Approximate values: calculated results with some random noise added.

Turning to the interface of ZnMgS (18.75% Zn) with ZnSeTe (18.75% Te) on a (001) GaAs substrate, the approximate HSE06+SOC barrier height for electrons going from Zn$_{0.1875}$Mg$_{0.8125}$S to ZnSe$_{0.8125}$Te$_{0.1875}$ amounts to about -0.52 eV.
Result for sulfur sitting on arsenic or phosphorus sites where the In$_{0.5}$Ga$_{0.5}$As layer meets the underlying InP(001) (2D concentration of 1.43×10¹⁴ atoms per cm²), approximate HSE06 level, E$_{seg}$ (relative to bulk In$_{0.5}$Ga$_{0.5}$As): about -0.10 eV.
The predicted p-type Schottky barrier for V$_{3}$Pt on an a-Al$_{2}$O$_{3}$ substrate (remark: a learned potential made the glass; doubtful), using approximate r2SCAN with HSE06 band edges, is about 4.0 eV.
System: AlOCl/Mo$_{0.75}$W$_{0.25}$S$_{2}$ bilayer (remark: this method failed a lab check: barrier for holes); functional: approximate r2SCAN+rVV10 with HSE06 band edges; barrier height for holes going from Mo$_{0.75}$W$_{0.25}$S$_{2}$ to AlOCl: about 2.97 eV.
For interstitial H diffusion in ordered crystalline IGZO (P2/m, q=+1), the three-dimensional diffusion barrier (upper limit) at the approximate r²SCAN level of theory is 1.64 eV.
We consider the interface of AlAsSb (12.5% Sb) with AlAsSb (37.5% Sb) on a (001) AlAs$_{0.625}$Sb$_{0.375}$ substrate, for which the approximate HSE06+SOC barrier height for holes going from AlAs$_{0.875}$Sb$_{0.125}$ to AlAs$_{0.625}$Sb$_{0.375}$ is about -0.24 eV.
Note on an O$_{C}$-C$_{i}$ pair in diamond (carbon): association energy (> 0 is attractive) for neutral defects with approximate HSE06 is 9.6 eV.
[approximate HSE06] The interface segregation energy E$_{seg}$ with respect to bulk Si for phosphorus occupying Ge or Si lattice sites at the interface of Si$_{0.5}$Ge$_{0.5}$ on (110)-oriented silicon (2D concentration of 1.19×10¹⁴ atoms per cm²) (remark: the alloy is an ordered stand-in) is 0.1 eV.
Approximate HSE06 puts the migration energy along [0 0 1] for interstitial Zr diffusion in orthorhombic disilicon dinitride oxide (Cmc2$_{1}$, q=+2, unpaired electrons: 2) at about 1.31 eV.
We report the approximate r²SCAN migration energy in the (0 0 1) plane for interstitial Zr diffusion in wurtzite gallium nitride (P6$_{3}$mc, q=+4) (remark: In r2SCAN a form with the displaced host atom further from the guest, or the host further rearranged, lies up to 0.2 eV below the lowest compact form) as 1.72 eV.
Density functional theory with approximate HSE06+SOC puts the barrier height for electrons going from InAs$_{0.0625}$P$_{0.9375}$ to In$_{0.875}$Al$_{0.125}$As$_{0.5625}$P$_{0.4375}$ for the interface of InAsP (93.75% P) with In$_{0.875}$Al$_{0.125}$As$_{0.5625}$P$_{0.4375}$ on a (001) InP substrate at -0.04 eV.
In approximate HSE06, the migration energy along [0 0 1] associated with interstitial C diffusion in rutile germanium dioxide (P4$_{2}$/mnm, q=+4) is 1.83 eV.
For the Ge/Si(110) interface, approximate r²SCAN gives the barrier height for electrons going from Si to Ge as -0.06 eV.
Modelling a Σ11(113) grain boundary in Cu with S in hole 2 and O for its tight atom, in a 2-fold cell with approximate r2SCAN (Ansatz, on a learned potential's structure, mesh ang: 32), one finds that the average segregation energy per defect is -0.5 eV.
For reference, the approximate HSE06+SOC bulk-to-site segregation energy for sample 14 of the contact of amorphous Ti$_{0.50}$Si$_{0.50}$ on silicon with Si replaced by Sn at plane 4, site 1 (4 Si neighbours) is about 0.19 eV.
